Estimated by a model fitted to DFT

[ML-estimated r2SCAN+rVV10] Ni3Si(111) [Pm-3m] on TiGe2(010) [Fddd]: work of separation (WoS) = 3.25 J/m2
[ML-estimated r2SCAN+rVV10] Ba4As2O(001) [I4/mmm] on Gd3NbO7(010) [Cmcm]: work of separation (WoS) = 1.08 J/m2
[ML-estimated r2SCAN+rVV10] P6/mmm LaCu2(0001) on I4/mmm Tb2O2Te(101) (remark: this method failed a lab check: work of separation): work of separation (WoS) = 1.63 J/m2
[ML-estimated r2SCAN+rVV10] TaB2(10-11) [P6/mmm] on Ni(110) [Fm-3m]: work of separation (WoS) = 3.71 J/m2
[ML-estimated r2SCAN+rVV10] Al(001)/LiCl(001) interface (remark: this method failed a lab check: a work of adhesion's change between two substrates): interfacial cleavage energy = 0.24 J/m2
[ML-estimated r2SCAN+rVV10] Im-3m Mo(110) on Fm-3m ScAs(100): work of separation (WoS) = 2.7 J/m2
[ML-estimated r2SCAN+rVV10] TaNi3(001) [Pmmn] on TmAu(111) [Pm-3m]: work of separation (WoS) = 3.42 J/m2
[ML-estimated r2SCAN+rVV10] Fd-3m LaMg2(110) on Fm-3m Cs2TeCl6(110) (remark: this method failed a lab check: work of separation): work of separation (WoS) = 1.47 J/m2